Rough figures, taken from calculations and perturbed at random.

The approximate HSE06 value of the segregation energy (from the interior of Si) for Mg in place of Ge or Si at the interface of Ge on Si(110) (1.59×10¹⁴ per cm²) is about -1.05 eV.
Based on approximate HSE06, the binding energy (positive if they attract) (Fermi level at the valence band's top) for the vacancy-P pair (Vac_Si–P_C) in 4H-carborundum (remark: P_C–v_Si(0) can rearrange into a lower defect; P_C–v_Si can rearrange into a lower defect; v_Si can rearrange into a lower defect) is estimated at 1.37 eV.
Density functional theory with approximate r²SCAN+rVV10 with HSE06 band edges puts the electron barrier from the lower sheet into the upper for a vertical germanium monohydride/lead iodide heterostructure of monolayers at about 1.18 eV.
The value we adopt for the approximate r²SCAN+rVV10 with HSE06 band edges valence offset (film less substrate) of the cubic copper(I) chloride (110)/cubic Ca3SnO(110) interface is about -1.8 eV.
We report the approximate HSE06 transition level above valence band (+2/0) for the P-Na pair (P_Te–Na_Cd) in zincblende cadmium(II) telluride (remark: the host may rearrange around Na_Cd–P_Te(+2); the host may rearrange around Na_Cd–P_Te(0); a lower state of Na_Cd–P_Te(0) may be missing) as about 0.24 eV.
